strontium perrhenate, ML-estimated elastic constant C33: 62 GPa (RT)